Surrogate-model predictions for real and hypothetical materials:

an ML model of a dielectric-dependent hybrid with spin–orbit coupling predicts that the β-Al₀.₇₅In₀.₅Ga₀.₇₅O₃/β-(AlₓGa₁₋ₓ)₂O₃ (x = 0.375) heterojunction (substrate: β-Al₀.₅Ga₁.₅O₃(010)) (remark: this method failed a lab check) has a hole barrier from the first layer into the second of 0.07 eV.

ML-HSE06+D3 gives CdGeBr₄ (No. 166) a formation energy of -0.76 eV/atom.

ML-r²SCAN+rVV10 predicts that monolayer GaSe on W(111) has a unrelaxed work of separation of 3.66 J/m².

ML-r²SCAN+rVV10 predicts that 71.8SnO₂–21.8Ga₂O₃–6.4In₂O₃ glass (mol%) (remark: a learned potential made the glass) has a Young's modulus of 129 GPa.